# Neural-network predictions for materials that may not exist (not simulated directly)

ML-r2SCAN run on Cs3MnH6 (Fm-3m) finished: degree of transport spin polarisation = 38 %
ML-r2SCAN run on Sc2Ti3C2N3 (I4/mmm) finished: largest principal plasma frequency = 4.3 eV